Surrogate-model predictions for known or invented materials (not simulated directly).

Pd(111)–ML PbI2 interface
functional: ML-r2SCAN+rVV10
unrelaxed W_sep: 1.11 J/m2